Within ML-r2SCAN+rVV10, a-B-Ti-La-O (cation ratio B:Ti:La = 69:18:13) (remark: a learned potential made the glass) is found to have a density (d) of 3.21 g/cm³.